Substitutional Al on the In site (Al_In) in AgIn5Se8 (#111) was studied in ML-r2SCAN+rVV10 with HSE06 band edges (remark: further charges may be stable), where its transition level ε(0/+1) measured from the VBM equals 0.01 eV.
Within ML-r²SCAN, Ba2BiSbO6 (C2/m) is found to have an electronic contribution to the dielectric constant of 4.90.
Th5Nb4CdTe4Se2 (#143) was studied in ML-r²SCAN, where its ΔH_f equals -0.94 eV/atom.
Within ML-r²SCAN, BaRh2Ga2 (#70) is found to have a modulus of rigidity (G) of 30.1 GPa.